Estimates from a network trained on simulations for known or invented materials (not simulated directly):

formula & method & remark & work of separation [J/m²] \\
\hline
stack of two HfI$_{2}$ monolayers & ML-r²SCAN+rVV10 & this method failed a lab check & 0.26 \\
stack of two V$_{2}$NiS$_{6}$ monolayers & ML-r²SCAN+rVV10 & this method failed a lab check & 0.36 \\
stack of two FI monolayers & ML-r²SCAN+rVV10 & this method failed a lab check & 0.28 \\
stack of two Ca$_{2}$CuO$_{2}$Br$_{2}$ monolayers & ML-r²SCAN+rVV10 & this method failed a lab check & 0.27 \\
stack of two SbI$_{3}$ monolayers & ML-r²SCAN+rVV10 & this method failed a lab check & 0.19 \\
stack of two Li$_{2}$Sn(OH)$_{6}$ monolayers & ML-r²SCAN+rVV10 & this method failed a lab check & 0.46 \\
stack of two CrP$_{2}$S$_{7}$ monolayers & ML-r²SCAN+rVV10 & this method failed a lab check & 0.22 \\
stack of two Nb$_{2}$MnTe$_{4}$ monolayers & ML-r²SCAN+rVV10 & this method failed a lab check & 0.36 \\
stack of two CoCl$_{2}$ monolayers & ML-r²SCAN+rVV10 & this method failed a lab check & 0.21 \\
stack of two AgI monolayers & ML-r²SCAN+rVV10 & this method failed a lab check & 0.24 \\
stack of two PdC$_{2}$S$_{2}$O$_{6}$F$_{6}$ monolayers & ML-r²SCAN+rVV10 & this method failed a lab check & 0.16 \\
bilayer PbAs2Te4 & ML-r²SCAN+rVV10 & this method failed a lab check & 0.34 \\
stack of two Ni$_{2}$TaTe$_{2}$ monolayers & ML-r²SCAN+rVV10 & this method failed a lab check & 0.37 \\
bilayer PbO & ML-r²SCAN+rVV10 & this method failed a lab check & 0.35 \\
bilayer As2TeI2 & ML-r²SCAN+rVV10 & this method failed a lab check & 0.25 \\
stack of two MgCl$_{2}$ monolayers & ML-r²SCAN+rVV10 & this method failed a lab check & 0.17 \\